Estimated by a model fitted to DFT

Crystal  Space group  System  Functional  Remark  Result
α-Al2O3  R-3c  vacancy of Al next to interstitial Cu  ML-estimated HSE06  -  binding energy for all-neutral constituents 11.5 eV
bixbyite Y2O3  -  nearest-neighbour pair of the Mg_Y substitutional defect and substitutional Mg on the Y site  surrogate HSE06  -  fixed-charge binding energy for Mg_Y(0) + Mg_Y(0) → Mg_Y–Mg_Y(0) 1.04 eV
crystalline InGaZnO4, with Ga and Zn ordered in rows  -  Fe on In's site next to Y on In's site  ML-HSE06  -  E_B (neutral) 0.09 eV
monoclinic ZrO2  P21/c  complex of magnesium replacing a zirconium atom and sodium at a zirconium site  ML-predicted HSE06  shallow levels aren't counted  ε(-1/-3) above the valence band maximum 1.64 eV
polar orthorhombic HfO2  -  nearest-neighbor pair of titanium in place of one hafnium atom and a Ta_Hf substitution  surrogate HSE06  -  charge-conserving binding energy for Ta_Hf(-1) + Ti_Hf(-2) → Ta_Hf–Ti_Hf(-3) -0.1 eV
AlAs  F-43m  Zr_Al–V_Al complex with charge -2, zinc-blende  surrogate r2SCAN  -  long-range migration barrier 1.96 eV
Ge  Fd-3m  interstitial Cl diffusion, diamond-cubic, charge -1  estimated r2SCAN  -  migration energy 1.21 eV
Hf0.5Zr0.5O2 in hafnia's polar orthorhombic form, with Hf and Zr in alternate (001) planes  -  interstitial K next to an O interstitial  ML-estimated HSE06  -  binding energy associated with K_i(+1) + O_i(-2) → K_i–O_i(-1) 0.76 eV
SnO  -  interstitial H atom, q = -1, tetragonal  estimated r2SCAN  -  migration barrier 0.57 eV
ZnSe  -  Fe_Zn-V_Zn pair in charge state -1, zinc-blende  ML-predicted r2SCAN  -  migration barrier 1.37 eV
4H-SiC  P63mc  C_Si-Ti_Si complex  ML-HSE06  shallow levels aren't counted  0/-1 charge-state transition energy above the VBM 2.83 eV
rutile TiO2  -  S_O-Zn_Ti complex  ML-estimated HSE06  -  energy lowering upon pairing, S_O(+8) + Zn_Ti(-2) → S_O–Zn_Ti(+6) 1.83 eV
LaAlO3  R-3c  S interstitial in the +2 charge state, rhombohedral  surrogate r2SCAN  -  diffusion barrier 1.51 eV
zinc-blende InP  -  N_int(+2)  ML-estimated r2SCAN  -  hopping barrier for long-range diffusion 1.62 eV
C  Fd-3m  Bi replacing a C atom paired with S on the C site  estimated HSE06  -  energy released by the reaction Bi_C(+1) + S_C(+2) → Bi_C–S_C(+3) -2.74 eV
monoclinic Ga2O3  -  O vacancy next to one C atom in place of a host Ga atom  ML-HSE06  shallow levels aren't counted  transition level above valence band (+3/+1) 2.87 eV
zinc-blende GaAs  -  As on Ga's site next to Li on Ga's site  estimated HSE06  -  binding energy (positive if they attract) (As_Ga(+1) + Li_Ga(-2) → As_Ga–Li_Ga(-1)) 0.68 eV
BeO  P63mc  La_Be with a neighbouring V_Be, q = -1, wurtzite  ML-estimated r2SCAN  -  rate-limiting migration barrier 2.69 eV
wurtzite GaN  P63mc  Ba on the Ga sublattice in the first coordination shell of a vacancy left by a missing Ga atom  ML-HSE06  -  binding energy of the complex formed via Ba_Ga(-1) + v_Ga(0) → Ba_Ga–v_Ga(-1) 2.11 eV
Ti  P63/mmc  Mn hopping via vacancies, hcp, on Ti's site, paired with a vacancy of Ti  estimated r2SCAN  -  long-range migration barrier 0.73 eV
rutile GeO2  P42/mnm  1NN complex of Ga substituting for Ge with one F atom in an interstitial position  ML-HSE06  shallow levels aren't counted  transition level for 0/-1 relative to the VBM 0.91 eV
BAs  -  -1 state of the interstitial H atom, zinc-blende  ML-estimated r2SCAN  -  long-range migration barrier 1.26 eV
hafnon, HfSiO4  -  Al on the Si sublattice immediately neighbouring one Ta atom in place of a host Hf atom  ML-predicted HSE06  -  binding energy for all-neutral constituents 4.75 eV
wurtzite ZnO  -  Ge substituting for Zn next to Hf substituting for Zn  surrogate HSE06  -  pair binding energy at total charge +2 0.23 eV